{"compound": "Al2BiIr3", "space_group": "P6/mmm", "method": "ML-DFT-r2SCAN", "reflectance (dip in reflectance) [%]": 48.7}
{"compound": "In2Pd2Sr", "space_group": "P21/m", "method": "ML-DFT-r2SCAN", "interband ε2 (1.25 eV)": 26.0}
{"compound": "LaSc2Cu9", "space_group": "P63/mmc", "method": "ML-DFT-r2SCAN", "cohesive energy [eV/atom]": 4.12}
{"compound": "Al4Na2O11Pa2", "space_group": "P-1", "method": "ML-DFT-r2SCAN", "distance to the next conduction band [eV]": 0.06}
{"compound": "Cu6IrZn2", "space_group": "C2/m", "method": "ML-DFT-r2SCAN", "universal anisotropy index": 2.72}
{"compound": "Si8C7ONH", "space_group": "R3m", "method": "ML-PBE0, of the electrons alone, at long wavelengths", "birefringence": 0.124}
{"compound": "CrN4Sc3", "space_group": "Cmmm", "method": "ML-DFT-r2SCAN", "cohesive energy with spin-orbit coupling [eV/atom]": 6.16}
{"compound": "AgCsO3", "space_group": "C2/c", "method": "ML-DD-r2SCANH with spin-orbit coupling", "excess of the least direct gap over the band gap by DD-r2SCANH [eV]": 0.083}
{"compound": "CaYPt6", "space_group": "P-6m2", "method": "ML-DFT-r2SCAN", "sunlight absorbed by an opaque piece [%]": 39.9}
{"compound": "SrMoF6", "space_group": "R-3", "system": "(0001) surface, from the bulk band edges", "method": "ML-DFT-HSE06", "electron affinity [eV]": 5.14}
{"compound": "YTaAs2O8", "space_group": "P21/m", "method": "ML-r2SCAN shifted to the HSE06 gap", "refractive index at 589 nm": 1.97}
{"compound": "BiGa4", "space_group": "C2/m", "method": "ML-r2SCAN+rVV10", "elastic constant (C13) [GPa]": 34}
{"compound": "As2EuY2", "space_group": "P-3m1", "method": "ML-DFT-r2SCAN", "permittivity at 633 nm (ε1)": 7.1}
{"compound": "GeMgSe3", "space_group": "P21/m", "method": "ML-r2SCAN+rVV10", "hydrostatic bulk modulus [GPa]": 22}
{"compound": "CCr3Ga", "space_group": "Pm-3m", "system": "neutral Ga-site vacancy (V_Ga), under gallium-rich conditions", "method": "ML-DFT-r2SCAN", "change of net moment [μB]": 0.62}
{"compound": "Al4BSe7", "space_group": "Pmn21", "method": "ML-r2SCAN+rVV10 shifted to the HSE06 gap", "birefringence at 589 nm": 0.094}
{"compound": "CoRhSi3Sn3TaZr", "space_group": "Pmn21", "method": "ML-DFT-r2SCAN", "resistivity times mean free path [×10⁻¹⁶ Ω m²]": 26.0}
{"compound": "Ge3Sc2", "space_group": "P4/mbm", "method": "ML-DFT-r2SCAN", "interband ε2 (2 eV)": 24.8}
{"compound": "Fe4Ga3GeSr2", "space_group": "P-4m2", "method": "ML-DFT-r2SCAN", "interband ε2 (3 eV)": 9.2}
{"compound": "AsMnO4", "space_group": "P-31m", "method": "ML-r2SCAN+U shifted to the HSE06 gap", "onset of direct absorption at 1 per μm [eV]": 2.53}
{"compound": "CdNaPS4", "space_group": "I-4", "method": "ML-r2SCAN + SOC", "conduction spin splitting [meV]": 0.1}
{"compound": "AsSeSi2Ti2", "space_group": "P4mm", "method": "ML-DFT-r2SCAN", "interband ε2 (1 eV)": 17.4}
{"compound": "CaCdCuO6RaTi", "space_group": "C2", "method": "ML-DFT-r2SCAN", "Curie Weiss temperature [K]": -116}
{"compound": "BiPdTaO6", "space_group": "P-31c", "method": "ML-r2SCAN shifted to the HSE06 gap", "refractive index at 589 nm (along c)": 2.86}
{"compound": "CsH8N4Sc", "space_group": "P-1", "method": "ML-DFT-r2SCAN", "electron density of states mass [m_e]": 0.53}
{"compound": "SSe", "space_group": "Pnma", "method": "ML-r2SCAN+rVV10 and r2SCAN", "electron polaron binding [meV]": 2}
{"compound": "Rh5Ti6W", "space_group": "Cmmm", "method": "ML-DFT-r2SCAN", "sunlight absorbed by an opaque piece [%]": 40.8}
{"compound": "K3NdAs2Se8", "space_group": "C2/c", "method": "ML-r2SCAN+rVV10", "mean sound speed [km/s]": 1.67}
{"compound": "SiTiV2", "space_group": "P42/mmc", "method": "ML-DFT-r2SCAN", "interband ε2 (1.25 eV)": 37.0}
{"compound": "NiSi2W", "space_group": "Pnma", "method": "ML-DFT-r2SCAN", "sunlight absorbed by an opaque piece [%]": 49.9}
{"compound": "Ca6O8Pt", "space_group": "Fm-3m", "method": "ML-r2SCAN+U", "vibrational free energy (1000 K) [meV/atom]": -224}
{"compound": "Al2Mg3S6", "space_group": "R3", "method": "ML-r2SCAN+rVV10", "distance to the next valence band [eV]": 0.253}